Estimates, from a fitted model

# ML-estimated energy of formation [eV/atom]; ML-estimated atomic volume Ω [Å³]; ML-estimated compression modulus [gigapascals]; ML-estimated hardness [GPa]; ML-estimated melting temperature [K]
ZrZn6Si4: -0.23 16.10 95 6.1 1162
P3Sr5: -1.14 30.5 41.9 2.5 1718
Ga2Rh: -0.57 15.05 144 5.2 1217
Cs2Ir: 0.13 41.8 17.0 0.79 743
VI: -0.56 25.9 28.1 1.6 1254
As5O14Tm: -1.79 13.19 66 5.9 1162
Cs4I6S: -1.19 47.1 9.8 0.53 683
cubic EuIr3 (Pm-3m): -0.38 17.41 188 4.2 1979
Bi2O7Sn2: -1.66 13.36 167 9 1574
Te9W2: -0.03 29.6 32.3 1.4 1002
Cu8Pt: -0.07 12.20 159 3.7 1316
SbPt5: -0.18 15.94 224 2.5 1474
SiAg3: 0.04 16.30 106 3.7 1040
INb2O10Sb2Sc: -2.38 15.63 63 5.9 1433
FeOBr: -1.25 18.41 32.6 3.2 1016
BPd: -0.20 10.32 209 10 1525
Co0.26Zn0.74O: -1.65 11.21 151 4.7 1855
cubic BrNd (Fm-3m): -1.62 29.5 38.8 1.3 1399
GdHoO3: -3.86 14.24 148 6.9 2519
CaPt3: -0.68 16.85 166 3.0 1962
Dy6Sr23: 0.02 50.1 14.7 0.42 1011
F6Rb2Sn: -2.97 16.94 23.5 1.0 981
Nb2Zr: -0.05 19.80 139 3.0 2038
BeP2Re: -0.46 12.96 184 12 1744